Calculated results with some random noise added

Calculations on the Ga_Ge-Ga_Ge pair in diamond-cubic Ge in Fd-3m with approximate HSE06 (remark: Ga_Ge–Ga_Ge(0) may not be converged) yield a stabilization energy of the pair in Ga_Ge(-1) + Ga_Ge(-1) + 2 h⁺ → Ga_Ge–Ga_Ge(0) of 0.16 eV. With approximate HSE06, we obtain for the B_Ga-V_Ga complex in wurtzite GaN (remark: B_Ga–v_Ga can rearrange into a lower defect) a binding energy (positive if they attract) (B_Ga(0) + v_Ga(-3) → B_Ga–v_Ga(-3)) of 0.54 eV. Calculations on Au on Si's site next to Sb on Si's site in diamond cubic Si with approximate HSE06 yield a binding energy of the complex formed via Au_Si(-1) + Sb_Si(+1) → Au_Si–Sb_Si(0) of 0.57 eV. Calculations on a nearest-neighbor pair of the In vacancy and Hf in place of one In atom in c-In2O3 with approximate HSE06 (remark: the host may rearrange around Hf_In–v_In(+1)) yield a binding energy of the complex formed via Hf_In(+1) + v_In(0) → Hf_In–v_In(+1) of 0.64 eV. With approximate HSE06, we obtain for substitutional Sr on the Hf site and one Ca atom in place of a host Hf atom side by side in monoclinic HfO2 in P21/c (remark: the host may rearrange around Ca_Hf–Sr_Hf(-2); the host may rearrange around Ca_Hf(0)) a defect-pair binding energy for Ca_Hf(0) + Sr_Hf(-2) → Ca_Hf–Sr_Hf(-2) of 1.31 eV. Calculations on a complex of Ca on the Al sublattice and Ga at a site normally held by Al at nearest-neighbour separation in wurtzite AlN in P63mc with approximate HSE06 yield a binding energy (positive if they attract) (Ca_Al(+1) + Ga_Al(0) → Ca_Al–Ga_Al(+1)) of -0.37 eV. With approximate HSE06, we obtain for substitutional S on the P sublattice next to a H_i interstitial in zinc-blende GaP a fixed-charge binding energy for S_P(+1) + H_i(-1) → S_P–H_i(0) of 1.11 eV. With approximate HSE06, we obtain for a nearest-neighbor pair of a vacant S site and C in place of one S atom in bulk 2H-WS2 a binding energy associated with C_S(-1) + v_S(0) → C_S–v_S(-1) of 1.1 eV.